Surrogate-model predictions

| compound | functional | remark | ideal work of separation [J/m^2] |
|---|---|---|---|
| V(110) on NbB(111) (CrB structure) | ML-r2SCAN+rVV10 | this method has passed no lab check, and failed one on pairs that react | 5.34 |
| Pm-3n Mo3Si(110) on Pm-3m NiAl(110) | ML-r2SCAN+rVV10 | - | 4.3 |